ML-r²SCAN+rVV10 gives Sr3ZrSe5 (Pnma) a modulus of rigidity of 26.4 GPa.
ML-r²SCAN predicts that magnesium uranium phosphide (Mg3UP4) (P2/c, no. 13) has a me* of 8.6 m₀.
ML-r²SCAN predicts that strontium hafnium gold nitride (Sr7Hf16Au2N4) (C2/m, no. 12) has a plasma frequency of 1.75 eV.
ML-r²SCAN gives magnesium mercury sulfide (Mg5HgS6) (P2, no. 3) an isotropic average of the lattice thermal conductivity tensor at 300 K without isotopic disorder (phonon Boltzmann equation, r2SCAN meta-GGA) of 3.7 W/mK.